Estimates, from a fitted model

Each compound, then its ML-estimated linear coefficient of thermal expansion [10⁻⁶ K⁻¹]
SnGe2Ho2 14.2
TaLaSr2O6 8.5
Li0.3Na0.7IO3 32.8
Zr2SSb 10.2
Co10Fe40Cr10Zr40 10.2
Ti3In4O12 10.0
Zn0.65Cu0.35O 8.9
hexagonal Ir0.8Ni0.2 (#194) 7.6
MnPt6 9.5
Pt3In4O12 7.3
BaLi6Fe4Ag2Te11 18.1
SbF5 26.0
BaSiO4 13.9
Sn4Ni 16.9
TlFeHSO5 (P21/m) 16.6
CuCd2AlS4 6.8
InLa4Ba2HO10 12.3
Ca6Er3Ga5Cu3O21 7.5
Co2HfGe 10.6
PbZr4HfDy4O17 7.9
Nd0.1Ca4.9As3O12F 12.5
NbDySr2O6 8.5
Cr2SrSi2O8 7.6
Ca5P3O12.025F0.96H0.04 13.3
Al0.9946Ge0.0414Ni0.916Pt0.046 13.4
Fe0.03Ga0.97F3 20.9
AlVTeO6 11.8
CdH8Cl2O4 24.2
Y2SeO6 9.3
BiMnPt 10.6
NiTl 15.2
RuAg4K7F20 27.0